These calculated values have been blurred a little, so none is exact

Crystal  Symmetry  Case  Theory  Binding energy (positive if they attract) (Ti_Hf(-1) + H_i(+1) → Ti_Hf–H_i(0)) [eV]
polar orthorhombic HfO2  Pca21  1NN complex of one H atom in an interstitial position with substitutional Ti on the Hf site  approximate HSE06  0.45